Surrogate-model predictions

estimated r2SCAN gives Br_O bound to a nearest-neighbour O vacancy with charge +3 in HfSiO4 (zircon-type) a rate-limiting migration barrier of 3.18 eV. ML-estimated HSE06 gives K at an interstitial site paired with the Hf vacancy at nearest-neighbour distance in monoclinic HfO2 (remark: shallow levels aren't counted) an energy of the 0/-1 transition below the conduction band bottom of 4.13 eV. ML-predicted HSE06 predicts that interstitial Cl next to interstitial Na in α-Al2O3 has a binding energy (positive if they attract) (Cl_i(+1) + Na_i(+1) → Cl_i–Na_i(+2)) of 0.03 eV. ML-HSE06 predicts that a complex of the Al monovacancy and a single N interstitial at nearest-neighbour separation in wurtzite AlN (remark: shallow levels aren't counted) has a transition level above valence band (-1/-2) of 2.98 eV. ML-predicted r2SCAN gives interstitial Co diffusion in Y2O3 in Ia-3 (bixbyite, charge 0) a migration barrier of 0.67 eV. ML-predicted r2SCAN predicts that In migration by the interstitial mechanism in SiC in P63mc (4H, charge +1) has a migration barrier of 2.22 eV. ML-predicted r2SCAN predicts that mobile interstitial B in the +3 charge state in silicon has a migration barrier of 0.39 eV. surrogate HSE06 gives an extra Li atom between lattice sites paired with interstitial Ga at nearest-neighbour distance in wurtzite GaN a fixed-charge binding energy (q = 0) of 0.39 eV. ML-predicted HSE06 predicts that Cr atom at an interstitial site, q = +3 in α-quartz SiO2 has a long-range migration barrier of 0.53 eV. ML-estimated r2SCAN gives Bi_int^-1 in bulk 2H-WS2 a diffusion barrier of 1.2 eV. surrogate HSE06 gives Sr substituting for La as a nearest neighbour of the Li_i defect in hexagonal La2O3 (remark: shallow levels aren't counted) a thermodynamic 0/-2 level above the valence band of 5.17 eV. estimated HSE06 predicts that interstitial Co atoms with charge 0 in zinc-blende AlAs has a migration enthalpy of 0.41 eV. ML-HSE06 predicts that the Na interstitial in the first coordination shell of a single Ge atom replacing Ga in zinc-blende GaP (remark: shallow levels aren't counted) has a transition level above valence band (+2/0) of 2.04 eV. ML-predicted HSE06 gives Br at a Sb site next to a C atom occupying a Sb site in zinc-blende GaSb in F-43m (remark: shallow levels aren't counted) a transition level above valence band (+1/0) of 0.5 eV. ML-predicted HSE06 gives B on Ti's site next to Ga on Sr's site in tetragonal SrTiO3 in I4/mcm a Fermi-level-dependent binding energy at mid-gap of 0.21 eV. estimated HSE06 gives the B_Mg-Co_i pair in MgO in Fm-3m (remark: shallow levels aren't counted) a ε(0/-1) − E_V of 6 eV.